Calculated results with some random noise added

Within approximate HSE06, aluminum on the gallium site adjacent to manganese on the gallium site in wurtzite GaN in P63mc, no. 186 is found to have a (2+/+) thermodynamic transition level above the valence band edge of 0.33 eV. N on O's site next to a vacancy of Al in α-Al2O3 in R-3c was studied in approximate HSE06 (remark: N_O–v_Al(+1) can rearrange into a lower defect; N_O–v_Al can rearrange into a lower defect), where its (+/0) thermodynamic transition level below the conduction band edge equals 6.09 eV. Within approximate HSE06, aluminum on the zirconium site adjacent to silicon on the hafnium site in monoclinic HfZrO4 in Pc, no. 7 (ordered arrangement of the alloy atoms) (remark: some electrons of Al_Zr–Si_Hf(-3) may be the host's own; some electrons of Si_Hf(-2) may be the host's own) is found to have a complex binding energy (positive means attraction) for EF at the CBM of -0.31 eV. Within approximate HSE06, fluorine on the oxygen site adjacent to a hydrogen interstitial in monoclinic HfO2 is found to have a (0/2−) thermodynamic transition level above the valence band edge of 5.45 eV. Within approximate r2SCAN, In migration by the interstitial mechanism in MgO in Fm-3m (rock-salt, charge +1) is found to have a migration barrier for 3D diffusion of 0.99 eV. Cu_i migration in garnet Y3Al5O12 (q=+2, unpaired electrons: 1) was studied in approximate HSE06, where its energy barrier for migration along [1 -1 -1] equals 0.78 eV. Within approximate HSE06, boron on the silicon site adjacent to titanium on the hafnium site in hafnon (HfSiO4) (remark: the host may rearrange around B_Si–Ti_Hf(+2)) is found to have a complex binding energy (positive means attraction) for (B_Si–Ti_Hf)^•• from B_Si^• + Ti_Hf^• of 0.27 eV. Germanium on the silicon site adjacent to a copper interstitial in alpha-quartz SiO2 in P3221, no. 154 was studied in approximate HSE06 (remark: the host may rearrange around Ge_Si–Cu_i(-1)), where its (+/−) thermodynamic transition level above the valence band edge equals 5.02 eV. Niobium on the zirconium site adjacent to silicon on the zirconium site in monoclinic ZrO2 was studied in approximate HSE06 (remark: some electrons of Si_Zr(-2) may be the host's own), where its complex binding energy (positive means attraction) for (Nb_Zr–Si_Zr)′′′ from Nb_Zr′ + Si_Zr′′ equals 0.23 eV. Cl on Se's site next to Mo on W's site in 2H-WSe2 in P63/mmc was studied in approximate HSE06, where its complex binding energy (positive means attraction) for neutral defects equals 0.43 eV. Ni_i migration in diamond-cubic C (q=0) was studied in approximate HSE06, where its migration barrier for 3D diffusion equals 0.44 eV. Titanium on the silicon site adjacent to a silicon-site vacancy in 4H-SiC in P63mc, no. 186 was studied in approximate HSE06 (remark: Ti_Si–v_Si(-4) may not be converged; Ti_Si–v_Si can rearrange into a lower defect), where its (3−/4−) thermodynamic transition level above the valence band edge equals 2.65 eV. Carbon on the arsenic site adjacent to an arsenic-site vacancy in zinc-blende AlAs was studied in approximate HSE06, where its complex binding energy (positive means attraction) for EF at the CBM equals -0.04 eV. Within approximate HSE06, nitrogen on the oxygen site adjacent to zirconium on the indium site in bixbyite In2O3 in Ia-3, no. 206 (remark: N_O–Zr_In(+5) may not be converged; N_O–Zr_In(+3) has rearranged away from the named sites) is found to have a (5+/3+) thermodynamic transition level above the valence band edge of 0.71 eV. Within approximate HSE06, boron on the gallium site adjacent to antisite gallium on the arsenic sublattice in zinc-blende GaAs (remark: B_Ga–Ga_As can rearrange into a lower defect) is found to have a complex binding energy (positive means attraction) for EF at the VBM of 0.5 eV. Within approximate HSE06, Au on Si's site next to C on Si's site in diamond cubic Si in Fd-3m is found to have a (+/0) thermodynamic transition level above the valence band edge of -0.27 eV.